ML estimates for known or invented materials (not simulated directly)

We ran ML-r2SCAN+U on CuMnCrO4 (space group P4122) and found that its elastic constant (C33) is 255 GPa.
When SrGe(PO$_4$)$_2$ (space group C2/m) is calculated with ML-GW (G0W0@r2SCAN), the predicted least direct gap with spin-orbit coupling is 8.3 eV.
When FrTiSi$_2$O$_7$ (space group C2) is calculated with ML-r²SCAN, the mean phonon frequency is 434 cm-1.
When CaTa$_3$Se$_6$ (space group P6$_3$/mcm) is calculated with ML-r²SCAN, the absorption of a small sphere in water (700 to 1350 nm) is 1.2 μm²/μm³.
When Ca$_2$Ag$_2$Pd$_{15}$ (space group R-3m) is calculated with ML-r²SCAN, the rms Fermi velocity is 2.8 ×10⁵ m/s.
We ran ML-HSE06 on NbONBrCl (space group C2) and found that its predicted least direct gap with spin-orbit coupling is 2.8 eV.
We ran ML-r²SCAN on Fe2CoGeN (space group P4/mmm) and found that its spin polarisation at Fermi level is -34 %.
When Y3CuPbS7 (space group P63) is calculated with ML-r²SCAN, the electron mass (along c) is 0.7 m_e.
When Ag$_3$Al (space group Cmcm) is calculated with ML-r²SCAN, the hydrostatic bulk modulus is 105 GPa.
When F on S's site in Zn2SiS2 (space group R3m) (in the growth that favours it most) is calculated with ML-r2SCAN with HSE06 band edges (remark: further charges may be stable), the formation energy with Fermi level at valence band top (charge +1) is 0.5 eV.
We ran ML-r²SCAN on Sc2AuGa (space group C2/m) and found that its net magnetic moment is 0.00 μB per atom.
We ran ML-r2SCAN+rVV10 on CoNb$_3$Se$_8$ (space group P-6m2) and found that its size of the spin polarisation at Fermi level is 17 %.
We ran ML-HSE06 on Cs$_3$Sc$_3$S$_2$O$_4$ (space group P2$_1$) and found that its predicted least direct gap is 4.3 eV.
When Ca$_2$SiO$_4$ (space group Pnma) (T/K = 300) is calculated with ML-r2SCAN+rVV10, the frequency below which heat is carried (90%) is 189 cm-1.
We ran ML-r2SCAN+rVV10 on Ba$_2$H$_3$Br (space group C2/m) and found that its mean phonon frequency is 409 cm-1.
When NiInZr$_4$Se$_8$ (space group F-43m) is calculated with ML-r²SCAN, the zero point energy is 27 meV/atom.
When Bi$_2$ZnO$_5$ (space group Pbca) is calculated with ML-r²SCAN, the predicted least direct gap with spin-orbit coupling is 0.8 eV.
We ran ML-r²SCAN on Zr$_2$Zn$_2$Cu$_2$RhAu (space group I4/mmm) and found that its absorption of a small sphere in water (400 to 700 nm) is 14 μm²/μm³.
When Na$_2$W$_2$O$_7$ (space group P4$_2$/nmc) is calculated with ML-r2SCAN + spin-orbit coupling, the r2SCAN gap with the coupling is 2.6 eV.
When the gallium antimonide (110)/rhombohedral lanthanum aluminate (01-12) interface, coincidence cell 3 is calculated with ML-r2SCAN+rVV10, the shortest distance across is 1.9 Å.
We ran ML-r²SCAN on Gd$_2$As (space group I4/mmm) and found that its mean interband ε2 from 800 to 2500 nm is 20.
We ran ML-r²SCAN on CuMnGaS3 (space group Cm) and found that its mean phonon frequency is 208 cm-1.
We ran ML-r2SCAN shifted to the HSE06 gap on Ba$_3$SrGa$_2$O$_9$ (space group Immm) and found that its direct absorption at 589 nm is 0 per μm.
When Hf$_3$MgP (space group Cmcm) is calculated with ML-r²SCAN, the reflectance (450 nm) is 47 %.